{"compound": "largely disordered La on a SiO2 substrate", "method": "ML-DFT-r2SCAN", "remark": "a learned potential made the glass", "work of separation with slabs frozen at the interface geometry [J m-2]": 3.40}
{"compound": "Y3In on a HfO2 substrate", "method": "ML-DFT-r2SCAN", "remark": "a learned potential made the glass", "work of separation with slabs frozen at the interface geometry [J m-2]": 3.56}
{"compound": "Zn3Ti on an Al2O3 substrate", "method": "ML-DFT-r2SCAN", "remark": "a learned potential made the glass", "work of separation with slabs frozen at the interface geometry [J m-2]": 1.23}
{"compound": "Mo3Hf on a HfSiO4 substrate, with 7 O/nm² at the interface", "method": "ML-DFT-r2SCAN", "remark": "a learned potential made the glass", "work of separation with slabs frozen at the interface geometry [J m-2]": 1.96}
{"compound": "MnPt on an Al2O3 substrate", "method": "ML-DFT-r2SCAN", "remark": "a learned potential made the glass", "work of separation with slabs frozen at the interface geometry [J m-2]": 1.67}
{"compound": "Sn3Tc on a HfO2 substrate", "method": "ML-DFT-r2SCAN", "remark": "a learned potential made the glass", "work of separation with slabs frozen at the interface geometry [J m-2]": 0.42}
{"compound": "PtY on a SiO2 substrate", "method": "ML-DFT-r2SCAN", "remark": "a learned potential made the glass", "work of separation with slabs frozen at the interface geometry [J m-2]": 1.79}
{"compound": "crystalline Mo3ZrN4 on a SiO2 substrate", "method": "ML-DFT-r2SCAN", "remark": "a learned potential made the glass", "work of separation with slabs frozen at the interface geometry [J m-2]": 1.07}
{"compound": "V3Si on an Al2O3 substrate", "method": "ML-DFT-r2SCAN", "remark": "a learned potential made the glass", "work of separation with slabs frozen at the interface geometry [J m-2]": 2.01}
{"compound": "largely disordered Pt3Zr on a ZrO2 substrate, with 7 O/nm² at the interface", "method": "ML-DFT-r2SCAN", "remark": "a learned potential made the glass", "work of separation with slabs frozen at the interface geometry [J m-2]": 3.93}
{"compound": "La3Si on a ZrO2 substrate, with 7 O/nm² at the interface", "method": "ML-DFT-r2SCAN", "remark": "a learned potential made the glass", "work of separation with slabs frozen at the interface geometry [J m-2]": 3.81}
{"compound": "crystalline Pd on amorphous HfO2 with 4.5 O/nm² between them", "method": "ML-DFT-r2SCAN", "remark": "a learned potential made the glass", "work of separation with slabs frozen at the interface geometry [J m-2]": 1.87}
{"compound": "GaTi on a ZrO2 substrate", "method": "ML-DFT-r2SCAN", "remark": "a learned potential made the glass", "work of separation with slabs frozen at the interface geometry [J m-2]": 2.59}
{"compound": "OsZr on a ZrO2 substrate", "method": "ML-DFT-r2SCAN", "remark": "a learned potential made the glass", "work of separation with slabs frozen at the interface geometry [J m-2]": 3.82}
{"compound": "BeTi on a HfO2 substrate", "method": "ML-DFT-r2SCAN", "remark": "a learned potential made the glass", "work of separation with slabs frozen at the interface geometry [J m-2]": 3.90}
{"compound": "crystalline Mo3WC4 on a HfO2 substrate", "method": "ML-DFT-r2SCAN", "remark": "a learned potential made the glass", "work of separation with slabs frozen at the interface geometry [J m-2]": 1.39}
{"compound": "crystalline SnC on a ZrO2 substrate, with 4.5 O/nm² at the interface", "method": "ML-DFT-r2SCAN", "remark": "a learned potential made the glass", "work of separation with slabs frozen at the interface geometry [J m-2]": 2.90}
{"compound": "MgCa on an Al2O3 substrate", "method": "ML-DFT-r2SCAN", "remark": "a learned potential made the glass", "work of separation with slabs frozen at the interface geometry [J m-2]": 2.33}
{"compound": "crystalline SrZrC2 on a HfSiO4 substrate", "method": "ML-DFT-r2SCAN", "remark": "a learned potential made the glass", "work of separation with slabs frozen at the interface geometry [J m-2]": 2.38}
{"compound": "PdRu on an Al2O3 substrate", "method": "ML-DFT-r2SCAN", "remark": "a learned potential made the glass", "work of separation with slabs frozen at the interface geometry [J m-2]": 1.07}
{"compound": "crystalline Zr3MoC4 on amorphous HfO2 with 7 O/nm² between them", "method": "ML-DFT-r2SCAN", "remark": "a learned potential made the glass", "work of separation with slabs frozen at the interface geometry [J m-2]": 2.65}
{"compound": "Lu3Pd on amorphous SiO2", "method": "ML-DFT-r2SCAN", "remark": "a learned potential made the glass", "work of separation with slabs frozen at the interface geometry [J m-2]": 3.17}
{"compound": "largely disordered PtY on a HfO2 substrate, with 2 O/nm² at the interface", "method": "ML-DFT-r2SCAN", "remark": "a learned potential made the glass", "work of separation with slabs frozen at the interface geometry [J m-2]": 3.81}
{"compound": "largely disordered IrHf on a HfO2 substrate, with 4.5 O/nm² at the interface", "method": "ML-DFT-r2SCAN", "remark": "a learned potential made the glass", "work of separation with slabs frozen at the interface geometry [J m-2]": 4.19}
{"compound": "AgHf on a ZrO2 substrate", "method": "ML-DFT-r2SCAN", "remark": "a learned potential made the glass", "work of separation with slabs frozen at the interface geometry [J m-2]": 2.68}
{"compound": "PtZr on an Al2O3 substrate", "method": "ML-DFT-r2SCAN", "remark": "a learned potential made the glass", "work of separation with slabs frozen at the interface geometry [J m-2]": 2.83}
{"compound": "Nb3Mg on an Al2O3 substrate", "method": "ML-DFT-r2SCAN", "remark": "a learned potential made the glass", "work of separation with slabs frozen at the interface geometry [J m-2]": 1.95}
{"compound": "Ni3Ru on a HfSiO4 substrate, with 4.5 O/nm² at the interface", "method": "ML-DFT-r2SCAN", "remark": "a learned potential made the glass", "work of separation with slabs frozen at the interface geometry [J m-2]": 1.39}
{"compound": "largely disordered NbPt on an Al2O3 substrate", "method": "ML-DFT-r2SCAN", "remark": "a learned potential made the glass", "work of separation with slabs frozen at the interface geometry [J m-2]": 3.03}
{"compound": "Re on amorphous HfO2", "method": "ML-DFT-r2SCAN", "remark": "a learned potential made the glass", "work of separation with slabs frozen at the interface geometry [J m-2]": 2.69}
{"compound": "VSi on a ZrO2 substrate", "method": "ML-DFT-r2SCAN", "remark": "a learned potential made the glass", "work of separation with slabs frozen at the interface geometry [J m-2]": 1.78}
{"compound": "AlZn on a HfO2 substrate", "method": "ML-DFT-r2SCAN", "remark": "a learned potential made the glass", "work of separation with slabs frozen at the interface geometry [J m-2]": 1.87}